ML estimates for materials that may not exist:

monolayer arsenene/Os(0001); ML-r2SCAN+rVV10 with HSE06 band edges (remark: this method failed a lab check); electron barrier: 0.86 eV
TiNb<sub>2</sub>C<sub>2</sub> (No. 166); ML-r2SCAN+rVV10; shear modulus: 139 GPa
Rb<sub>4</sub>SeS (001) surface (No. 123); ML-r2SCAN+rVV10; ionization potential: 3.05 eV
CuZn<sub>2</sub>GaS<sub>4</sub> (No. 82), Ga<sub>Cu</sub>; ML-r2SCAN with HSE06 band edges (remark: further charges may be stable); transition level above valence band (+1/0): 1.75 eV
a-BeSiO<sub>3</sub> deposited on monolayer MoS<sub>2</sub>; ML-r2SCAN with hybrid band edges (remark: a learned potential made the glass; this method failed a lab check); electron barrier: 3.19 eV
RbLa2VO6 (C2/m), (001) surface; ML-DFT (r2SCAN); ionization potential: 4.15 eV
MgCaO<sub>2</sub> (No. 62), Mg<sub>i</sub>, under the most favorable growth conditions for the defect; ML-r2SCAN with HSE06 band edges (remark: further charges may be stable); formation energy with Fermi level in mid gap: 2.01 eV
Sr<sub>8</sub>As<sub>9</sub>Ru<sub>3</sub>Br<sub>24</sub>O<sub>8</sub> (No. 19); ML-DFT (r2SCAN); shear modulus: 8.7 GPa